{"formula": "glassy yttrium-nickel-silicon (45 at.% Y, 43 at.% Ni and 12 at.% Si)", "xc": "ML-r2SCAN meta-GGA", "remark": "a learned potential made the glass; the modulus is about 15% above a fully relaxed glass's", "Young's modulus [GPa]": 62}
{"formula": "amorphous Zr57Pt35P8", "xc": "ML-r2SCAN meta-GGA", "remark": "a learned potential made the glass; the modulus is about 15% above a fully relaxed glass's", "Young's modulus [GPa]": 100}